Estimated by a model fitted to DFT

| Formula | Theory | Remark | Ideal work of separation [J/m²] |
|---|---|---|---|
| α-Cr2O3(0001)/hexagonal perovskite Ba5Nb4O15(0001) | ML-r2SCAN+rVV10 | - | 1.47 |
| orthorhombic PdSi(111)/rutile IrO2(110) | ML-r2SCAN+rVV10 | - | 2.93 |
| tetragonal CrO2(100)/hexagonal NaO(10-10) | ML-r2SCAN+rVV10 | this method failed a lab check: work of separation | 1.79 |
| tetragonal ZrSiS(001)/bcc Na(100) | ML-r2SCAN+rVV10 | - | 0.75 |
| P-3m1 Sm2O2S(0001) on C2/c ZnSiO3(100) | ML-r2SCAN+rVV10 | - | 1.22 |
| cubic SrPd2(111)/tetragonal Mo5Si3(110) | ML-r2SCAN+rVV10 | - | 2.53 |
| Ba(110)/corundum-type Al2O3(11−20) interface | ML-r2SCAN+rVV10 | this method failed a lab check: a work of adhesion's change between two substrates | 1.31 |
| α-Al(100)/cubic ZnSe2(100) | ML-r2SCAN+rVV10 | this method failed a lab check: work of separation | 1.7 |
| rhombohedral Ni3S2(01-12)/orthorhombic Cr3C2(101) | ML-r2SCAN+rVV10 | - | 3.43 |
| antifluorite Ir2P(110)/TiO2(100) (P4_2/mnm) | ML-r2SCAN+rVV10 | this method failed a lab check: work of separation | 0.73 |
| tetragonal W2B(101)/α-MoGe2(100) | ML-r2SCAN+rVV10 | - | 4.05 |
| orthorhombic HfTe5(021)/cubic RhSi(110) | ML-r2SCAN+rVV10 | - | 0.97 |
| tetragonal TaP(103)/hexagonal ZrB2(10-11) | ML-r2SCAN+rVV10 | - | 2.81 |
| monoclinic TiO(20-1)/cubic NdSe(100) | ML-r2SCAN+rVV10 | - | 1.59 |
| Al3Sc(111) on CeO2(110) (fluorite structure) | ML-r2SCAN+rVV10 | this method failed a lab check: a work of adhesion's change between two substrates | 2.12 |
| I-42m V3S(100) on Cmcm TaB(010) | ML-r2SCAN+rVV10 | - | 5.23 |
| Y(0001) on WSi2(101) (molybdenum disilicide structure) | ML-r2SCAN+rVV10 | this method has passed no lab check, and failed one on pairs that react | 3.42 |
| Fe(110)/LiGaO2(100) interface | ML-r2SCAN+rVV10 | this method failed a lab check: a work of adhesion's change between two substrates | 2.04 |
| pyrite-type RuTe2(110)/tetragonal MgF2(110) | ML-r2SCAN+rVV10 | - | 0.38 |
| P6222 TaGe2(10-10) on Fm-3m Co(110) | ML-r2SCAN+rVV10 | - | 4.15 |
| β′-TaRu(101)/D8m V5Si3(100) | ML-r2SCAN+rVV10 | - | 4.68 |
| R-3c LaAlO3(11-20) on Fm-3m SrS(100) | ML-r2SCAN+rVV10 | - | 0.62 |
| fcc Au(111)/hexagonal NbN(10-10) | ML-r2SCAN+rVV10 | - | 1.16 |
| hexagonal Ti2InN(0001)/hexagonal LiO(0001) | ML-r2SCAN+rVV10 | this method failed a lab check: work of separation | 11.14 |